Every entry in this file is a machine-learned estimate of what the listed functional would return, not a calculated or measured result. Some random noise has been added.

We report the ML-estimated hybrid DFT (HSE06) E_bind (neutral pair from neutral constituents, > 0 is attractive) for substitutional Mg complexed with a Ti interstitial (Mg_Ge–Tiᵢ) in diamond-cubic germanium as 1.7 eV.
[ML-estimated hybrid DFT (HSE06)] The E_b for neutral pair from neutral constituents (energy released on pairing) for a Cd substitutional next to an interstitial vanadium atom in diamond cubic silicon is 2.0 eV.
According to ML-estimated hybrid DFT (HSE06), the capture energy (drop in energy on adding one neutral interstitial to the neutral cluster) for the complex formed when an extra Fe atom between lattice sites joins a vacant site bordered by one P in substitutional positions in elemental silicon-I equals 4.06 eV.
The entry for vanadium on Ge's site next to interstitial B in zinc-blende SiGe (F-43m, an ordered alloy) records the ML-estimated hybrid DFT (HSE06) E_bind for neutral pair from neutral constituents (positive = bound) as 2.00 eV.
The entry for interstitial C next to interstitial Nb in diamond-cubic Ge (Fd-3m) records the ML-estimated hybrid DFT (HSE06) E_b (neutral defects, isolated defects minus complex) as 2.2 eV.
[ML-estimated hybrid DFT (HSE06)] The incremental interstitial binding energy for the dopant-decorated vacancy AlV in diamond-cubic Ge (Fd-3m) with an interstitial Cl atom attached (remark: all defects neutral) is about 2.67 eV.
In this work, the pair binding energy (neutral defects, positive if bound) for Cu on Ge's site next to Y on Ge's site in zinc-blende SiGe (F-43m, an ordered alloy) at the ML-estimated hybrid DFT (HSE06) level is 1.4 eV.
Entry for a cluster of one S and three B substituted next to a vacancy in diamond cubic Si (Fd-3m): ML-estimated hybrid DFT (HSE06) full dissociation energy (cost of separating the cluster into a vacancy and individual dopants, all neutral) = 4.7 eV.
The predicted binding energy (positive if they attract) (between neutral defects) for La_Si-Au_i in zinc-blende SiGe (F-43m, no. 216, chemically ordered alloy), using ML-estimated hybrid DFT (HSE06), is 1.99 eV.
In the case of one Na atom in an interstitial position added to a monovacancy with one As substituted in its first shell in diamond-cubic Ge (Fd-3m), the trap binding energy (last interstitial only, all species neutral, positive if trapped) from ML-estimated hybrid DFT (HSE06) is 1.63 eV.
Property: trapping energy (energy released when the neutral cluster binds one more neutral interstitial); system: the GaV complex in α-Ge with an interstitial Fe atom attached; ML-estimated hybrid DFT (HSE06) value: about 3.5 eV.
Within ML-estimated hybrid DFT (HSE06), the interstitial binding energy (relative to the existing neutral cluster and a distant neutral interstitial, positive if bound) for an extra S atom between lattice sites trapped by a vacant site bordered by two N in substitutional positions in α-Ge comes to 4.3 eV.
Within the ML-estimated hybrid DFT (HSE06) approximation, the E_bind (neutral defects, positive = bound) for a substitutional Ga atom complexed with Pd at an interstitial site in α-Ge takes the value 1.45 eV.
The ML-estimated hybrid DFT (HSE06) result for the binding energy (positive if they attract) (between neutral defects) of Al on Si's site next to Zr on Si's site in diamond cubic Si (Fd-3m) is about 0.44 eV.
For the C2InV complex in germanium (Ge) (remark: all defects neutral), the ML-estimated hybrid DFT (HSE06) cumulative binding energy is 1.2 eV.
System: the W-W pair (W_i–W_i) in Si-I; functional: ML-estimated hybrid DFT (HSE06); pair binding energy (neutral pair from neutral constituents, energy released on pairing): 0.82 eV.
